Crystal & Theory & Remark & Work of separation (WoS) [J m-2] \\
\hline
Rh(111) on Mo2C(110) (ζ-Fe2N structure) & ML-r²SCAN+rVV10 & this method failed a lab check & 4.69 \\
Cr(110) on top of B-terminated Ta$_2$B(001) & ML-r²SCAN+rVV10 & this method failed a lab check & 4.84 \\
K(110) on top of LiYF$_4$(101) & ML-r²SCAN+rVV10 & this method failed a lab check & 0.30 \\
Cu(001) on top of TiSi(110) & ML-r²SCAN+rVV10 & this method failed a lab check & 2.92 \\
Ag(111) on top of C-terminated W$_2$C(110) & ML-r²SCAN+rVV10 & this method failed a lab check & 1.99 \\
Al(111) on top of NbN(110) & ML-r²SCAN+rVV10 & this method failed a lab check & 2.90 \\
Mg(0001) on top of MgF$_2$(110) & ML-r²SCAN+rVV10 & this method failed a lab check & 0.55 \\
Sb(0001) on top of ZrSiO$_4$(101) & ML-r²SCAN+rVV10 & this method failed a lab check & 0.44 \\
Au(111) on top of YSi(010) & ML-r²SCAN+rVV10 & this method failed a lab check & 2.49 \\
AgMg(110) on top of zinc blende-type BN(110) & ML-r²SCAN+rVV10 & this method failed a lab check & 0.89 \\
Re(0001) on top of GaN(11−20) & ML-r²SCAN+rVV10 & this method failed a lab check & 2.41 \\
Sb(0001) on top of WSi$_2$(101) & ML-r²SCAN+rVV10 & this method failed a lab check & 0.98 \\
Pt(001) on top of Ta$_2$C(01−11) & ML-r²SCAN+rVV10 & this method failed a lab check & 5.07 \\
Au(111) on Sr-ended SrHfO3(010) (orthorhombic perovskite structure) & ML-r²SCAN+rVV10 & this method failed a lab check & 0.79 \\
Pd(111) on top of V-terminated VB$_2$(0001) & ML-r²SCAN+rVV10 & this method failed a lab check & 5.44 \\
Ni(111) on PbWO4(001) (scheelite structure) & ML-r²SCAN+rVV10 & this method failed a lab check & 0.93 \\
La(111) on top of ε-TaN-type TaN(10−11) & ML-r²SCAN+rVV10 & this method failed a lab check & 2.98 \\
Ir(001) on top of TiSi-terminated Ti$_5$Si$_3$(10−11) & ML-r²SCAN+rVV10 & this method failed a lab check & 5.51 \\
Pd(111) on top of KBr(110) & ML-r²SCAN+rVV10 & this method failed a lab check & 0.66 \\
Os(0001) on Ti-ended Ti5Si3(10−11) (Mn5Si3 structure) & ML-r²SCAN+rVV10 & this method failed a lab check & 4.77 \\
Os(0001) on top of LaGaO$_3$(120) & ML-r²SCAN+rVV10 & this method failed a lab check & 1.61 \\
La(111) on WSi2(001) (molybdenum disilicide structure) & ML-r²SCAN+rVV10 & this method failed a lab check & 3.32 \\
V(110) on top of CoSi(110) & ML-r²SCAN+rVV10 & this method failed a lab check & 4.51 \\
Bi(0001) on top of TaB(101) & ML-r²SCAN+rVV10 & this method failed a lab check & 1.40 \\
Cu$_3$Au(111) on top of TaSi$_2$(0001) & ML-r²SCAN+rVV10 & this method failed a lab check & 3.29 \\
Tl(0001) on top of Al-terminated Ti$_2$AlN(0001) & ML-r²SCAN+rVV10 & this method failed a lab check & 1.26 \\
NiAl(110) on MoO3(100) (molybdite structure) & ML-r²SCAN+rVV10 & this method failed a lab check & 1.24 \\
Ta(110) on top of VB(111) & ML-r²SCAN+rVV10 & this method failed a lab check & 5.34 \\
Fe(110) on top of TaSi$_2$(0001) & ML-r²SCAN+rVV10 & this method failed a lab check & 4.77 \\
Sc(0001) on VB(111) (CrB structure) & ML-r²SCAN+rVV10 & this method failed a lab check & 4.01 \\
Ce(111) on V-ended V3Si(001) (A15 structure) & ML-r²SCAN+rVV10 & this method failed a lab check & 3.27 \\
Mo(110) on B-ended HfB2(0001) (aluminium diboride structure) & ML-r²SCAN+rVV10 & this method failed a lab check & 6.12 \\